Estimates, from a fitted model

# ML-estimated E_g [eV]; ML-estimated Debye temperature [K]; ML-estimated heat of formation [eV/atom]; ML-estimated modulus of compression [gigapascals]
Na2Mg3Sn2S8 | 2.71 288 -1.18 37.4
Mg₀.₉Mn₀.₁SiP₂ | 1.95 428 -0.54 77
Na₄PbS₃ | 2.28 250 -1.04 27.8
Cd₂GaSbBr₄ | 2.47 148 -0.81 21.4
Gd2V3Co3Te4O24 | 2.19 376 -1.98 86
Ba₅.₆₄Sr₀.₃₆GaN₅ (P6₃/mcm) | 1.10 215 -0.74 51
SrLiLaSe₃ | 2.82 240 -2.07 44.0
AgGa5Te8 | 1.05 196 -0.42 35.0
RbSiAsO5 | 5.33 440 -2.32 73
AsPNi | 0.52 425 -0.36 121
ZnTe₀.₉₆S₀.₀₄ | 2.22 226 -0.62 52
Sr2MgN2 (I4/mmm) | 1.65 351 -0.75 69
Mg₀.₂₃Ni₀.₇₇S | 0.62 367 -0.69 98
K₄.₅Cs₀.₅AuP₂ | 1.25 181 -0.47 20.3
ScRbSe2 | 2.40 251 -1.82 43.8
BiBTe₃ | 0.45 148 -0.04 28.0
GeS₀.₇Se₀.₃ | 1.45 251 -0.34 38.4
Cs2PbBr3Cl3 | 2.47 116 -1.45 11.2
W0.04N0.96 | 5.07 142 0.39 5.3
LiIn₂CuS₀.₄Se₃.₆ | 1.45 228 -0.75 43.9
Nb₃Cl₆.₈Re₁.₂ | 1.18 214 -1.28 35.9
Ba2Bi1.4As0.6Se5 | 0.98 187 -1.19 37.7
Mg₂GaAgSe₄ | 2.45 226 -0.98 53
Cu₂Zn₀.₈₉Cd₀.₁₁GeS₄ | 2.14 337 -0.58 83